Learned estimates of DFT results for real and hypothetical materials.

Crystal  Space group  System  Functional  VBM depth below vacuum [eV]
Ba2 C3 Ca3 P2  Pnma, #62  (001) surface plane, from the bulk band edges  ML-HSE06 hybrid DFT  2.51
Ca1 Cu1 S2 Sc1 Se1  Cmcm, #63  (011) surface plane, from the bulk band edges  ML-HSE06 hybrid DFT  6.00
Nb6 O25 P3 V1  I$\bar{4}$, #82  (120) surface plane, from the bulk band edges  ML-r2SCAN meta-GGA  8.78
sodium peroxide  P2$_{1}$/c, #14  (111) surface plane, from the bulk band edges  ML-HSE06 hybrid DFT  3.61
Ge1 Li1 N4 Na1 W1  I$\bar{4}$, #82  (231) surface plane, from the bulk band edges  ML-r2SCAN meta-GGA  5.42
Hg1 Se4 W2  P$\bar{3}$m1, #164  (0001) surface plane, from the bulk band edges  ML-HSE06 hybrid DFT  5.23
Bi1 Cu1 Mo2 O8  C2/m, #12  (31$\bar{1}$) surface plane, from the bulk band edges  ML-r2SCAN meta-GGA  5.76
Cl5 Cr3 F8 Hg1 Rb2  P$\bar{1}$, #2  (01$\bar{1}$) surface plane, from the bulk band edges  ML-r2SCAN+U  6.90